According to ML-r²SCAN with spin–orbit coupling, C$_{14}$H$_{18}$BrPO$_{3}$Zn (space group P$\bar{1}$, No. 2) has a conduction spin splitting of 0 meV.